1. GeSb2 in bilayer form: ML-r2SCAN+rVV10 (remark: this method failed a lab check) reversible work of separation per unit interface area 0.351 J m⁻²
2. Mo(100)/Hf2S(0001) interface: ML-r2SCAN+rVV10 (remark: this method failed a lab check) work of separation (WoS) 4.61 J m⁻²
3. amorphous SiO2/HfO2 gate stack with 75% P–25% Sr oxide dipole layer: ML-r2SCAN (remark: a learned potential made the glass; this method failed a lab check; the HfO2 is largely crystalline) threshold voltage shift -0.615 V
4. amorphous Hf22In14Ge12Sb52: ML-r2SCAN+rVV10 (remark: a learned potential made the glass) formation energy -0.14 eV per atom
5. MgAs3O3(OH)5·5H2O in P-1: ML-r2SCAN+rVV10 hole mass 11.8 m_e
6. FrRbH2Cl4 in P63/m: ML-HSE06 predicted band gap 6.46 eV
7. AuSnCu6Y2 in P4/mmm, #123: ML-r2SCAN bulk elastic modulus 107 GPa
8. ScLiGeS4 in Cmcm, #63: ML-r2SCAN+rVV10 modulus of elasticity in shear 24.8 GPa
9. BAs(001) covered by HfNi2Ga: ML-r2SCAN with HSE06 band edges (remark: this method failed a lab check) electron barrier height 1.32 eV
10. crystalline Ti3YN4 on amorphous ZrO2: ML-r2SCAN (remark: a learned potential made the glass; this method failed a lab check) eWF 3.57 eV
11. In0.5625Ga0.4375As/GaAs0.5Sb0.5 on InP(001): ML-HSE06 + spin-orbit coupling (remark: this method failed a lab check) barrier height for holes going from In0.5625Ga0.4375As to GaAs0.5Sb0.5 -0.36 eV
12. TlInSiGeAs2 in P-1: ML-r2SCAN+rVV10 bulk elastic modulus 43.1 GPa
13. AuAg2Te2(10-1) slab in C2/m, #12: ML-RPBE OH adsorption energy (RPBE) 1.06 eV
14. NaSbO3/Ba0.5Pb0.5Zr0.75Ge0.25O3 on BiGa0.75Sc0.25O3(001): an ML model of a dielectric-dependent hybrid + spin-orbit coupling (remark: this method failed a lab check) barrier height for holes going from NaSbO3 to Ba0.5Pb0.5Zr0.75Ge0.25O3 -1.54 eV
15. ML ZrNCl supported on Cd(0001): ML-r2SCAN+rVV10 with HSE06 band edges (remark: this method failed a lab check) electron barrier height 0.12 eV
16. Ce2GeCl2 in P-3m1, #164: ML-r2SCAN+rVV10 CBM effective mass 0.57 m_e